{"formula": "Sr2Ca3Mn5Si5", "sg": "#187", "xc": "ML-r2SCAN meta-GGA", "44 component of the elastic stiffness tensor in Voigt notation [GPa]": 38}
{"formula": "CrTi3Te6", "sg": "P-31c", "xc": "ML-r2SCAN meta-GGA", "44 component of the elastic stiffness tensor in Voigt notation [GPa]": 34}
{"formula": "Sc2ZrIr2", "sg": "#164", "xc": "ML-r2SCAN meta-GGA", "44 component of the elastic stiffness tensor in Voigt notation [GPa]": 57}
{"formula": "MnAu", "sg": "#194", "xc": "ML-r2SCAN meta-GGA", "44 component of the elastic stiffness tensor in Voigt notation [GPa]": 37}
{"formula": "LaYMn2O2", "sg": "P4mm", "xc": "ML-r2SCAN meta-GGA", "44 component of the elastic stiffness tensor in Voigt notation [GPa]": 46}
{"formula": "Na2Zr3OF12", "sg": "R-3m", "xc": "ML-r2SCAN meta-GGA", "44 component of the elastic stiffness tensor in Voigt notation [GPa]": 37}
{"formula": "SrSnTeO6", "sg": "#163", "xc": "ML-r2SCAN meta-GGA", "44 component of the elastic stiffness tensor in Voigt notation [GPa]": 42}
{"formula": "Cr3Se4", "sg": "#12", "xc": "ML-r2SCAN meta-GGA", "44 component of the elastic stiffness tensor in Voigt notation [GPa]": 40}
{"formula": "CaNi2Ti2O7", "sg": "Fmm2", "xc": "ML-r2SCAN+U", "44 component of the elastic stiffness tensor in Voigt notation [GPa]": 74}
{"formula": "Sr6GeAs2SeO", "sg": "#55", "xc": "ML-r2SCAN+rVV10", "44 component of the elastic stiffness tensor in Voigt notation [GPa]": 28}
{"formula": "Pu6Mg23Si", "sg": "#225", "xc": "ML-r2SCAN meta-GGA", "44 component of the elastic stiffness tensor in Voigt notation [GPa]": 34}
{"formula": "Cs3Ba2US6", "sg": "#2", "xc": "ML-r2SCAN+rVV10", "44 component of the elastic stiffness tensor in Voigt notation [GPa]": 16}
{"formula": "O2Sb2Au", "sg": "#71", "xc": "ML-r2SCAN meta-GGA", "44 component of the elastic stiffness tensor in Voigt notation [GPa]": 10}
{"formula": "Ni2NbIn", "sg": "#225", "xc": "ML-r2SCAN meta-GGA", "44 component of the elastic stiffness tensor in Voigt notation [GPa]": 95}
{"formula": "Hf6BCl14", "sg": "#64", "xc": "ML-r2SCAN meta-GGA", "44 component of the elastic stiffness tensor in Voigt notation [GPa]": 13}
{"formula": "GeLaMg2", "sg": "#225", "xc": "ML-r2SCAN meta-GGA", "44 component of the elastic stiffness tensor in Voigt notation [GPa]": 38}
{"formula": "Y11In5Co2Pt", "sg": "#24", "xc": "ML-r2SCAN meta-GGA", "44 component of the elastic stiffness tensor in Voigt notation [GPa]": 34}
{"formula": "MoPd4Au", "sg": "Pmmm", "xc": "ML-r2SCAN meta-GGA", "44 component of the elastic stiffness tensor in Voigt notation [GPa]": 93}
{"formula": "BaIr2Ge2", "sg": "#139", "xc": "ML-r2SCAN meta-GGA", "44 component of the elastic stiffness tensor in Voigt notation [GPa]": 48}
{"formula": "Sc2SnS", "sg": "R3m", "xc": "ML-r2SCAN meta-GGA", "44 component of the elastic stiffness tensor in Voigt notation [GPa]": 52}
{"formula": "KIn5Sb5", "sg": "#7", "xc": "ML-r2SCAN+rVV10", "44 component of the elastic stiffness tensor in Voigt notation [GPa]": 14}
{"formula": "TaNi4Pt", "sg": "#216", "xc": "ML-r2SCAN meta-GGA", "44 component of the elastic stiffness tensor in Voigt notation [GPa]": 134}
{"formula": "La6GeTe2S3", "sg": "C2/m", "xc": "ML-r2SCAN+rVV10", "44 component of the elastic stiffness tensor in Voigt notation [GPa]": 63}
{"formula": "BaPdIrGa5", "sg": "#44", "xc": "ML-r2SCAN meta-GGA", "44 component of the elastic stiffness tensor in Voigt notation [GPa]": 33}